Approximate values from a learned model (not simulated directly)

ML-DFT (r2SCAN) run on tetragonal RuMoTi2 in P4/mmm finished: elastic shear modulus = 67 GPa
ML-DFT (PBEsol) run on hexagonal CuNiAu in P-62m finished: elastic shear modulus = 49 GPa
ML-DFT (r2SCAN) run on tetragonal Sn2Lu2Sr2O in I4/mmm finished: elastic shear modulus = 38 GPa
ML-DFT (PBEsol) run on tetragonal Nb2Lu5Si3O5 in P-42_1m finished: elastic shear modulus = 73 GPa
ML-DFT (r2SCAN) run on trigonal Sc4CAs2Se in P-3m1 finished: elastic shear modulus = 67 GPa
ML-DFT (r2SCAN) run on cubic B8SbP7 in F-43m finished: elastic shear modulus = 154 GPa
ML-DFT (r2SCAN) run on YInS3 in P21/m finished: elastic shear modulus = 15 GPa
ML-DFT (r2SCAN) run on monoclinic Os7AmFr4O24 in Pm finished: elastic shear modulus = 45 GPa
ML-DFT (r2SCAN) run on triclinic Ca14Co9B3Os2O36 in P-1 finished: elastic shear modulus = 62 GPa
ML-DFT (r2SCAN) run on tetragonal Al4GaPd3Y2 in P-4m2 finished: elastic shear modulus = 27 GPa
ML-r²SCAN+rVV10 run on AgAsSe3 in C2/m finished: elastic shear modulus = 9 GPa
ML-r²SCAN+rVV10 run on triclinic C20H14F4I2N2O4 in P-1 finished: elastic shear modulus = 6 GPa
ML-DFT (r2SCAN) run on monoclinic SnLa5 in C2/m finished: elastic shear modulus = 18 GPa
ML-DFT (r2SCAN) run on orthorhombic PdLa in Imma finished: elastic shear modulus = 17 GPa
ML-DFT (r2SCAN) run on trigonal Ag3Ti2YSe8 in P-31m finished: elastic shear modulus = 13 GPa
ML-DFT (r2SCAN) run on trigonal TlHf15N12F2 in P3m1 finished: elastic shear modulus = 107 GPa
ML-DFT (r2SCAN) run on tetragonal Al9Sc2Y in P4/mmm finished: elastic shear modulus = 70 GPa
ML-DFT (r2SCAN) run on tetragonal Ni4W2Ta3 in I4/mmm finished: elastic shear modulus = 101 GPa
ML-DFT (r2SCAN) run on monoclinic TcCuO4 in C2/m finished: elastic shear modulus = 16 GPa
ML-DFT (r2SCAN) run on tetragonal CuZrGeSi in P4/nmm finished: elastic shear modulus = 87 GPa
ML-DFT (r2SCAN) run on cubic Os4Gd3Ge13 in Pm-3n finished: elastic shear modulus = 71 GPa
ML-DFT (r2SCAN) run on tetragonal Au2Pd9Cu6In4Sr8 in P4/mmm finished: elastic shear modulus = 24 GPa
ML-DFT (r2SCAN) run on Zr7InCu4O5 in P2/c finished: elastic shear modulus = 65 GPa
ML-DFT (r2SCAN) run on monoclinic BaZn3P2O10H2 in C2/c finished: elastic shear modulus = 28 GPa